A fitted model's guesses for known or invented materials (not first-principles results).

With ML-r²SCAN, we obtain for AgSn [P21/m] a phonon zero-point energy E_ZP of 16.0 meV per atom.
Calculations on Nb2Mg3 [P4/m] with ML-r²SCAN yield a phonon zero-point energy E_ZP of 36.5 meV per atom.
Calculations on Bi2ZnScO6 [Imm2] with ML-r2SCAN+U yield a phonon zero-point energy E_ZP of 52.4 meV per atom.
With ML-r²SCAN, we obtain for Au3TaTeSe3 [R3m] a phonon zero-point energy E_ZP of 22.0 meV per atom.
With ML-r²SCAN, we obtain for Si4GeMo6 [I4/mmm] a phonon zero-point energy E_ZP of 45.6 meV per atom.
Calculations on Pb4InAsO [I4mm] with ML-r2SCAN+rVV10 yield a phonon zero-point energy E_ZP of 19.8 meV per atom.
Calculations on AgInBi4Se8 [Pmn21] with ML-r²SCAN yield a phonon zero-point energy E_ZP of 19.4 meV per atom.
Calculations on Ba2ZnZrS5 [Cmc21] with ML-r²SCAN yield a phonon zero-point energy E_ZP of 32.7 meV per atom.